## LaSi on a GaN(000-1) substrate
ML-r²SCAN results
areal energy density of the interface: 0.44 J m⁻²

## FeB4 on diamond(001)
ML-r²SCAN results
areal energy density of the interface: 3.77 J m⁻²